Predictions of a model fitted to DFT

[ML-r2SCAN] TiV2Mo (Imm2): root mean square (RMS) electron velocity on the Fermi surface = 2.95 ×10⁵ m/s
[ML-r2SCAN] K3Al6Co12Ni4As8 (#189): root mean square (RMS) electron velocity on the Fermi surface = 2.63 ×10⁵ m/s
[ML-r2SCAN] Na3Mg6Bi3IrPb5 (R-3m): root mean square (RMS) electron velocity on the Fermi surface = 5.77 ×10⁵ m/s
[ML-r2SCAN] Ti2Cu3Ga3 (#47): root mean square (RMS) electron velocity on the Fermi surface = 3.62 ×10⁵ m/s
[ML-r2SCAN] La2Pt8As (Amm2): root mean square (RMS) electron velocity on the Fermi surface = 4.52 ×10⁵ m/s
[ML-r2SCAN] MgZn4Co4 (I4/mmm): root mean square (RMS) electron velocity on the Fermi surface = 5.83 ×10⁵ m/s
[ML-r2SCAN] Sc3ZrZn8 (#156): root mean square (RMS) electron velocity on the Fermi surface = 2.96 ×10⁵ m/s
[ML-r2SCAN] MgZrPd (#189): root mean square (RMS) electron velocity on the Fermi surface = 2.99 ×10⁵ m/s
[ML-r²SCAN+U] RbTl2CuBr5 (#108): root mean square (RMS) electron velocity on the Fermi surface = 2.43 ×10⁵ m/s
[ML-r2SCAN] SrCo2Sn2 (#139): root mean square (RMS) electron velocity on the Fermi surface = 3.13 ×10⁵ m/s
[ML-r2SCAN] Ga2Ag9Al (#123): root mean square (RMS) electron velocity on the Fermi surface = 11.4 ×10⁵ m/s
[ML-r2SCAN] BaPd2 (#141): root mean square (RMS) electron velocity on the Fermi surface = 4.37 ×10⁵ m/s